According to ML-r2SCAN+rVV10 with HSE06 band edges, Ir(111) on Y2Si2O7(111) (thortveitite structure) has an n-SBH of 3.03 eV.

According to ML-r2SCAN+rVV10 with HSE06 band edges, a CuZn(110)/LiNbO3(11−20) stack has an n-SBH of 0.75 eV.

At the ML-r2SCAN+rVV10 with HSE06 band edges level, CoAl(110) on SiC(110) (zinc blende structure) shows an n-SBH of 0.57 eV.

According to ML-r2SCAN+rVV10 with HSE06 band edges, Zn(0001) on In2O3(0001) (corundum structure) has an n-SBH of -0.38 eV.

According to ML-r2SCAN+rVV10 with HSE06 band edges, Re(0001) on NaF(001) (rock salt structure) has an n-SBH of 4.17 eV.

At the ML-r2SCAN+rVV10 with HSE06 band edges level, a NiAl(110)/β-gallia-type Ga2O3(010) stack shows an n-SBH of 0.78 eV.

According to ML-r2SCAN+rVV10 with HSE06 band edges, Pt(001) on SnO(001) (litharge structure) has an n-SBH of 0.04 eV.

According to ML-r2SCAN+rVV10 with HSE06 band edges, a TiN(001)/SrO-terminated SrTiO3(001) stack has an n-SBH of 0.08 eV.

According to ML-r2SCAN+rVV10 with HSE06 band edges, a Tl(0001)/PbWO4(001) stack has an n-SBH of 0.82 eV.

At the ML-r2SCAN+rVV10 with HSE06 band edges level, a CuZn(110)/SrO(110) stack shows an n-SBH of 1.69 eV.

At the ML-r2SCAN+rVV10 with HSE06 band edges level, Ir(001) on BaF2(111) (fluorite structure) shows an n-SBH of 4.16 eV.

At the ML-r2SCAN+rVV10 with HSE06 band edges level, a Cu3Au(111)/SrHfO3(001) stack shows an n-SBH of 2.31 eV.

According to ML-r2SCAN+rVV10 with HSE06 band edges, a CuPd(110)/BaO(001) stack has an n-SBH of 1.80 eV.

According to ML-r2SCAN+rVV10 with HSE06 band edges, a CuAu(101)/TiO2-terminated BaTiO3(001) stack has an n-SBH of 0.13 eV.

At the ML-r2SCAN+rVV10 with HSE06 band edges level, Re(0001) on SrF2(111) (fluorite structure) shows an n-SBH of 3.38 eV.

At the ML-r2SCAN+rVV10 with HSE06 band edges level, an Ag(001)/LaPO4(001) stack shows an n-SBH of 3.07 eV.

According to ML-r2SCAN+rVV10 with HSE06 band edges, CuAu(101) on TiO2-ended SrTiO3(001) (cubic perovskite structure) has an n-SBH of 0.42 eV.

At the ML-r2SCAN+rVV10 with HSE06 band edges level, CuPd(110) on AlF3(11−20) (rhombohedral trifluoride structure) shows an n-SBH of 1.88 eV.

At the ML-r2SCAN+rVV10 with HSE06 band edges level, an Ag(001)/SrO-terminated SrTiO3(001) stack shows an n-SBH of 1.35 eV.

At the ML-r2SCAN+rVV10 with HSE06 band edges level, Be(0001) on HfSiO4(100) (zircon structure) shows an n-SBH of 2.62 eV.

According to ML-r2SCAN+rVV10 with HSE06 band edges, Al3Sc(111) on ZnWO4(010) (wolframite structure) has an n-SBH of 0.32 eV.

At the ML-r2SCAN+rVV10 with HSE06 band edges level, an Al3Sc(111)/CaTiO3(001) stack shows an n-SBH of 0.01 eV.

At the ML-r2SCAN+rVV10 with HSE06 band edges level, an Ir(001)/KBr(001) stack shows an n-SBH of 2.58 eV.

According to ML-r2SCAN+rVV10 with HSE06 band edges, a Zn(0001)/α-cristobalite-type SiO2(101) stack has an n-SBH of 3.63 eV.

According to ML-r2SCAN+rVV10 with HSE06 band edges, a Co(0001)/anatase-type TiO2(101) stack has an n-SBH of 0.18 eV.

At the ML-r2SCAN+rVV10 with HSE06 band edges level, a Ti(0001)/YAlO3(100) stack shows an n-SBH of 2.42 eV.

At the ML-r2SCAN+rVV10 with HSE06 band edges level, a Zn(0001)/LaOCl(001) stack shows an n-SBH of 1.71 eV.

At the ML-r2SCAN+rVV10 with HSE06 band edges level, a Hf(0001)/MgO(110) stack shows an n-SBH of 2.21 eV.

At the ML-r2SCAN+rVV10 with HSE06 band edges level, TiAl(101) on KTaO3(110) (cubic perovskite structure) shows an n-SBH of -0.46 eV.

According to ML-r2SCAN+rVV10 with HSE06 band edges, a Sr(111)/HfGeO4(112) stack has an n-SBH of 2.06 eV.

At the ML-r2SCAN+rVV10 with HSE06 band edges level, a V(110)/CaTiO3(100) stack shows an n-SBH of -0.01 eV.

According to ML-r2SCAN+rVV10 with HSE06 band edges, a Ni(001)/Ta2O5(100) stack has an n-SBH of 0.99 eV.